Machine-learning estimates, not calculations

Formula; Theory; Remark; Work of separation [J m⁻²]
P42/mnm MoO2(001) on I4/m Nb4N5(001); ML-estimated r2SCAN+rVV10; -; 2.38
CsCl-type TiRe(110) on cubic LaPt2(100); ML-estimated r2SCAN+rVV10; -; 3.68
tetragonal Nb3B2(100) on rhombohedral AlF3(11-20); ML-estimated r2SCAN+rVV10; this method failed a lab check: work of separation; 0.91
tetragonal TiGa3(112) on anti-ThCr2Si2-type Gd2BiO2(001); ML-estimated r2SCAN+rVV10; -; 2.08
cubic NbC(100) on cubic CdF2(110); ML-estimated r2SCAN+rVV10; this method failed a lab check: work of separation; 1.28
hexagonal Re(10-10) on tetragonal TaRu(111); ML-estimated r2SCAN+rVV10; -; 4.75
A15 W(100) on orthorhombic GeAsSe(001); ML-estimated r2SCAN+rVV10; this method failed a lab check: work of separation; 2.64
CuPd(110) on TiAl-ended Ti3AlC(001) (antiperovskite structure); ML-estimated r2SCAN+rVV10; this method has passed no lab check, and failed one on pairs that react; 3.78
tetragonal Ta5Ge3(101) on body-centered cubic Na(111); ML-estimated r2SCAN+rVV10; -; 1.35
I41/amd Mo2N(001) on Fm-3m Pt(100); ML-estimated r2SCAN+rVV10; -; 4.34
Hf(0001) on a corundum-structured In2O3(01−12) substrate; ML-estimated r2SCAN+rVV10; this method failed a lab check: a work of adhesion's change between two substrates; 4.94
Rh(001) on a Sn-terminated CaSnO3(010) substrate; ML-estimated r2SCAN+rVV10; this method failed a lab check: a work of adhesion's change between two substrates; 2.44
P42/mnm CoGa3(100) on Pbcn Rh2S3(100); ML-estimated r2SCAN+rVV10; this method failed a lab check: work of separation; 1.98
hexagonal NbB2(10-11) on zinc-blende BN(111)A; ML-estimated r2SCAN+rVV10; this method failed a lab check: work of separation; 2.63
cubic SrTl(110) on cubic CoSi(100); ML-estimated r2SCAN+rVV10; -; 1.99
tetragonal TaMoN(001) on cubic LaPd3(111); ML-estimated r2SCAN+rVV10; -; 1.86